Surrogate-model predictions for possibly hypothetical materials (not first-principles results)

Calculations on 1L-ZrSe2 on a Tl (0001) electrode with ML-r2SCAN+rVV10 with HSE06 band edges (remark: this method failed a lab check) yield an electron Schottky barrier of 0.21 eV.
Calculations on 1L-Bi2Se3 on a Pb (100) electrode with ML-r2SCAN+rVV10 with HSE06 band edges (remark: this method failed a lab check) yield an electron Schottky barrier of -0.82 eV.